Rough figures, taken from calculations and perturbed at random.

Question: For the Cu Σ17(410) GB + 2 Cu vacancies (roomy site and tight site), what is the grain boundary segregation energy per defect in approximate DFT (r2SCAN)? Answer: about -0.17 eV.
For the ΔE$_{c}$ (C relative to CeO$_{2}$) of a cubic C(111)/CeO$_{2}$(111) junction, approximate r²SCAN+rVV10 with HSE06 band edges yields 2.5 eV.
The table lists the approximate r²SCAN+rVV10 with HSE06 band edges ΔE$_{c}$ (CaMnO$_{3}$ relative to TlCl) for a CaMnO$_{3}$(010)/TlCl(100) junction as -1.5 eV.
The approximate DFT (r2SCAN) data give the peak energy of the highest guest-atom jump for diffusion of Ru-site Sn via Ru vacancies in hcp ruthenium as about 1.67 eV.
With approximate hybrid DFT (HSE06), the binding energy of the complex (neutral pair from neutral constituents, isolated defects minus complex) for an In$_{Zn}$-v$_{Zn}$ pair in sphalerite zinc selenide is 2.69 eV.
The minimum segregation energy that approximate DFT (r2SCAN) assigns to Si-doped Ru at 400 K is -0.9 eV.
Modelling O replacing As or P at the interface of In$_{0.5}$Ga$_{0.5}$As grown on InP(001) (1.43×10¹⁴ cm⁻²) with approximate hybrid DFT (HSE06), one finds that the E$_{seg}$ (relative to bulk In$_{0.5}$Ga$_{0.5}$As) is -0.18 eV.
The E(4-/6-) - E$_{VBM}$ obtained with approximate PBE0 for a B$_{Be}$-Li$_{Be}$ pair in bromellite (beryllium oxide) (remark: some electrons of B_Be–Li_Be(-4) may be the host's own; B_Be–Li_Be(-4) may not be converged; B_Be–Li_Be(-6) can rearrange into a lower defect; some electrons of B_Be–Li_Be(-6) may be the host's own; B_Be–Li_Be(-6) may not be converged) is about 10.0 eV.
